Neural-network predictions for real and hypothetical materials

[ML-r²SCAN] lanthanum rhodate (LaRhO3) (Pnma): highest polar longitudinal frequency = 626 cm-1